{"formula": "MgRu/a-HfO2", "xc": "ML-DFT (r2SCAN)", "remark": "a learned potential made the glass; this method failed a lab check", "eWF [eV]": 3.4}
{"formula": "a-Ga0.11Ge0.31As0.37Se0.21", "xc": "ML-DFT (r2SCAN)", "remark": "a learned potential made the glass", "static dielectric constant": 19}
{"formula": "SnO monolayer on an Al(111) electrode", "xc": "ML-r2SCAN+rVV10", "work per unit area to rigidly separate the interface [J/m^2]": 0.5}
{"formula": "Ag2 In4 La1 Y4 Zn4", "sg": "I4/mmm, tetragonal", "xc": "ML-DFT (r2SCAN)", "predicted energy band gap [eV]": 0.0}
{"formula": "O5 Sc4 (31-2)", "sg": "C2/m, monoclinic", "xc": "an ML model of the study of adsorption in HSE06 (starting from r2SCAN's structures)", "adsorption energy E_ads of O at the HSE06 level [eV]": -2.3}
{"formula": "YScO3–KTa0.75Nb0.25O3 heterointerface on a (001) La0.5Y0.5Al0.25Sc0.75O3 substrate", "xc": "an ML model of a dielectric-dependent hybrid with spin–orbit coupling", "remark": "this method failed a lab check", "valence band offset (YScO3 relative to KTa0.75Nb0.25O3) [eV]": 0.0}
{"formula": "Bi3 Cs1 Se5", "sg": "Pnma, orthorhombic", "xc": "ML-GW (G0W0 from r2SCAN)", "predicted energy band gap [eV]": 1.6}
{"formula": "Ba1 In2 S5 Se2", "sg": "P-1, triclinic", "xc": "ML-hybrid DFT (HSE06)", "predicted energy band gap [eV]": 2.1}
{"formula": "orthorhombic PbZrO3(001) deposited on C15 HfMo2(111)", "xc": "ML-r2SCAN+rVV10", "remark": "this method failed a lab check", "work of separation per unit area [J/m^2]": 3.2}
{"formula": "Ba1 C4 Fe3 O12", "sg": "R3, rhombohedral", "case": "neutral O vacancy, oxygen chemical potential at its upper limit", "xc": "ML-DFT (r2SCAN)", "defect formation energy [eV]": 4.4}
{"formula": "Al1 La3 N1 (221)", "sg": "Pm-3m, cubic", "xc": "ML-RPBE", "RPBE ΔE_ads(*H) [eV]": -0.7}
{"formula": "Al1 Li1 Mg1 Se3 (010)", "sg": "Cm, monoclinic", "xc": "ML-DFT (r2SCAN)", "surface energy per unit area [J/m^2]": 0.5}
{"formula": "h-BN monolayer on a Tl(10-10) electrode", "xc": "ML-r2SCAN+rVV10 with HSE06 band edges", "remark": "this method failed a lab check", "electron injection barrier [eV]": 2.3}
{"formula": "Nb4 P2 S21 (10-1)", "sg": "C2, monoclinic", "xc": "ML-r2SCAN+rVV10", "surface energy per unit area [J/m^2]": 0.2}
{"formula": "Al1 Ba6 Bi5 Li1 Rb1", "sg": "Imma, orthorhombic", "xc": "ML-hybrid DFT (HSE06)", "predicted energy band gap [eV]": 0.8}
{"formula": "GaS monolayer on a graphite electrode", "xc": "ML-r2SCAN+rVV10 with HSE06 band edges", "remark": "this method failed a lab check", "electron injection barrier [eV]": 1.0}
{"formula": "α-Ti3SiC2(0001) deposited on cubic ZrO2(111)", "xc": "ML-r2SCAN+rVV10", "remark": "this method failed a lab check", "work of separation per unit area [J/m^2]": 2.6}
{"formula": "B1 Ga2 Pd6", "sg": "Fm-3m, cubic", "xc": "ML-DFT (r2SCAN)", "predicted energy band gap [eV]": 0.0}
{"formula": "BL Ti3S2", "xc": "ML-r2SCAN+rVV10", "remark": "this method failed a lab check", "separation energy per unit area [J/m^2]": 0.46}
{"formula": "Ca1 O3 Sn2", "sg": "Pnma, orthorhombic", "case": "Br-for-O substitution, defect formation energy minimized over growth conditions", "xc": "ML-r2SCAN with HSE06 band edges", "remark": "further charges may be stable", "formation energy for E_F in the middle of the band gap [eV]": 1.6}
{"formula": "Al", "sg": "Fm-3m", "case": "dilute Nb solute", "xc": "ML-DFT (r2SCAN)", "solution energy E_sol (elemental solute reference) [eV]": -1.1}
{"formula": "Au1 Pb4", "sg": "Ccce, orthorhombic", "xc": "ML-DFT (r2SCAN)", "plasma frequency ω_p [eV]": 4.9}
{"formula": "In0.9375Al0.0625As0.875Sb0.125–In0.75Ga0.25As0.9375P0.0625 heterointerface on a (001) InP substrate", "xc": "ML-HSE06 with spin–orbit coupling", "remark": "this method failed a lab check", "conduction band offset (In0.75Ga0.25As0.9375P0.0625 relative to In0.9375Al0.0625As0.875Sb0.125) [eV]": 0.0}
{"formula": "RbAg2BO3", "sg": "Pmmn", "case": "interstitial B", "xc": "ML-r2SCAN with HSE06 band edges", "remark": "further charges may be stable", "(0/1-) acceptor level above the valence band [eV]": 2.3}
{"formula": "Nb1 Ni1 P1 (210)", "sg": "Pnma, orthorhombic", "xc": "ML-RPBE", "RPBE ΔE_ads(*H) [eV]": -0.6}
{"formula": "Pm-3m KTaO3(100) on Pm-3m BaSnO3(100), fit 2", "xc": "ML-r2SCAN+rVV10 with HSE06 band edges", "valence band offset (KTaO3 relative to BaSnO3) [eV]": -1.1}
{"formula": "Mo1 N4 Zn4", "sg": "R-3m, rhombohedral", "xc": "ML-DFT (r2SCAN)", "intrinsic resistivity at 300 K [micro-ohm cm]": 65}
{"formula": "Al0.8125Ga0.1875As0.4375P0.5625–Al0.4375Ga0.5625As0.625Sb0.375 heterointerface on a (001) GaAs substrate", "xc": "ML-HSE06 with spin–orbit coupling", "remark": "this method failed a lab check", "valence band offset (Al0.8125Ga0.1875As0.4375P0.5625 relative to Al0.4375Ga0.5625As0.625Sb0.375) [eV]": -1.0}
{"formula": "a-Ge0.1Si0.02Te0.88", "xc": "ML-r2SCAN+D3", "remark": "a learned potential made the glass", "energy of formation per atom [eV atom⁻¹]": 0.1}
{"formula": "tetragonal Co2B(211) deposited on cubic InP(100)", "xc": "ML-r2SCAN+rVV10", "remark": "this method failed a lab check", "work of separation per unit area [J/m^2]": 2.7}
{"formula": "LaPdSi2Al2", "sg": "P-3m1", "xc": "ML-DFT (r2SCAN)", "plasma frequency ω_p [eV]": 4.2}
{"formula": "C12H8Cl2O9Cd2S2", "sg": "P-1, triclinic", "xc": "ML-r2SCAN+rVV10", "effective mass of electrons [m₀]": 5}